Rough figures, taken from calculations and perturbed at random.

Density functional theory with approximate r2SCAN+rVV10 with HSE06 band edges puts the n-type SBH for cubic TaN(100) on a SrP(10-10) substrate (remark: this method failed a lab check: a barrier's change between two metals on one substrate) at 0.1 eV.
For reference, the approximate DFT-r2SCAN ΔE relative to the closest pair (lowest found, q = +3, d = 4.5 Å) for N-site F complexed with N-site O in wurtzite GaN is -0.23 eV.
The energy of the highest-lying transition state in which the impurity atom moves for vacancy-mediated Be diffusion on the Zn sublattice in S1 Zn1 (F-43m, zinc-blende, -2 charge state), according to approximate DFT-HSE06, is 1.41 eV.
With approximate DFT-HSE06, the complex binding energy for Si_Hf^2+ + Y_Hf^1- → (Si_Hf-Y_Hf)^1+ (energy cost of separating the pair) for a Si-on-Hf antisite defect complexed with Hf-site Y in zircon-type HfSiO4 (remark: the host may rearrange around Si_Hf–Y_Hf(+1); the host may rearrange around Si_Hf(+2)) is 0.73 eV.
With the approximate DFT-r2SCAN functional, the (0 1 0) in-plane migration barrier (upper bound) for Si hopping between interstitial positions in Hf1 O2 (Pca2_1, polar orthorhombic, neutral) works out to about 1.6 eV.
According to approximate DFT-HSE06, the (1+/0) defect level below the bottom of the conduction band for O-site F complexed with Si-site Ge in alpha-quartz SiO2 (P3_221) equals about 3.80 eV.
Q: What is the approximate DFT-r2SCAN migration barrier along [1 0 -1] for Ta hopping between interstitial positions in ordered Hf0.5Zr0.5O2 (Pc, ordered ferroelectric, +5 charge state) (remark: The r2SCAN search in the smaller supercell gave a path whose top lies 0.3 eV above this path's highest saddle in that same cell; r2SCAN's barrier changed by -0.65 eV from the smaller supercell to the larger, so it may not be converged in the cell's size)? A: 2.60 eV.
In the case of Ge hopping between interstitial positions in F3 Y1 (Pnma, orthorhombic, neutral), the upper limit of the migration energy for three-dimensional diffusion from approximate DFT-r2SCAN is 1.15 eV.
In the case of La on Ca's site next to Y on Ca's site in CaF2 (Fm-3m) (remark: the host may rearrange around La_Ca–Y_Ca(0)), the complex binding energy for neutral defects (energy cost of separating the pair) from approximate DFT-HSE06 is about 0.99 eV.
Note on the interface of GaAs with Zn0.375Mg0.625S, strained to GaAs (110) (remark: this method failed a lab check: barrier for electrons): conduction band offset (Zn0.375Mg0.625S relative to GaAs) with approximate HSE06 + SOC is 0.2 eV.
Method: approximate HSE06 + SOC; property: conduction band offset (GaAs0.75P0.25 relative to Al0.25Ga0.75As0.75P0.25); structure: the interface of Al0.25Ga0.75As0.75P0.25 with GaAs0.75P0.25, strained to Al0.9375Ga0.0625As (001); value: 0.09 eV.
In approximate r2SCAN+rVV10 with HSE06 band edges, the conduction band offset (TiS2 relative to ZnAl2S4) associated with a TiS2(0001)/ZnAl2S4(111) junction is about -2.8 eV.
The approximate DFT-r2SCAN prediction for the impurity energy in bulk germanium relative to bulk silicon of the Ge/Si(110) heterostructure with an interfacial Ge or Si atom replaced by In (incorporated dose: 1.59x10^14 at/cm2) is about -0.49 eV.
Density functional theory with approximate DFT-r2SCAN puts the (2+/0) defect level above the top of the valence band for Se on As's site next to a vacancy of As in zinc-blende GaAs (F-43m) (remark: the host may rearrange around Se_As–v_As(0); Se_As–v_As can rearrange into a lower defect) at about 0.6 eV.
Within approximate DFT-r2SCAN, the E_seg at the most stable site for La in Cu at 900 K comes to -2.2 eV.
The segregation energy E_seg from the In0.5Al0.5P interior that approximate DFT-r2SCAN assigns to F as an interstitial at the interface of In0.5Al0.5P on In0.5Ga0.5P(001) (0.78×10¹⁴ per cm²) is about -0.09 eV.
The table lists the approximate r2SCAN+rVV10 with HSE06 band edges valence band offset (PbTiO3 relative to SrO) for a tetragonal PbTiO3(100)/SrO(100) junction as about 1.39 eV.
